Estimates for ideal, clean interfaces

| compound | method | remark | ideal work of separation [J/m²] |
|---|---|---|---|
| cubic Th(100)/cubic VTc(110) | ML-r²SCAN+rVV10 | - | 3.6 |
| Ir(111)/ThO2(111) (fluorite structure) | ML-r²SCAN+rVV10 | this method failed a lab check: a work of adhesion's change between two substrates | 1.3 |
| orthorhombic ScGe(010)/hexagonal Ti2AlN(0001) | ML-r²SCAN+rVV10 | - | 3.1 |
| tetragonal TaNi2(001)/orthorhombic Ca3VN3(001) | ML-r²SCAN+rVV10 | this method failed a lab check: work of separation | 2.7 |
| P63/mmc C(0001) on Pnma NiSi(111) | ML-r²SCAN+rVV10 | - | 0.7 |
| Fm-3m Cs2ZrCl6(110) on Pnma Sr3GeO(100) | ML-r²SCAN+rVV10 | - | 0.5 |
| Pm-3m LuMg(100) on R-3m CaCN2(11-20) | ML-r²SCAN+rVV10 | this method failed a lab check: work of separation | 1.1 |
| Pm-3m TbZn(110) on C2/c GdNbO4(010) | ML-r²SCAN+rVV10 | this method failed a lab check: work of separation | 1.4 |
| cubic Cu3Au(111)/hexagonal ThIr5(0001) | ML-r²SCAN+rVV10 | - | 4.1 |
| monoclinic TaS3(10-2)/tetragonal LiOH(001) | ML-r²SCAN+rVV10 | this method failed a lab check: work of separation | 0.2 |
| P42/mnm IrO2(110) on R-3m CaCN2(01-12) | ML-r²SCAN+rVV10 | this method failed a lab check: work of separation | 1.4 |
| Fd-3m Ge(110) on I-42d CuInS2(101) | ML-r²SCAN+rVV10 | - | 1.2 |